These calculated values have been blurred a little, so none is exact

Crystal & System & Functional & Kinetic barrier to long-range diffusion (along [0 0 1]) [eV] \\
\hline
HfO2 & P atom at an interstitial site in the +5 charge state, polar orthorhombic & approximate r2SCAN & 1.11 \\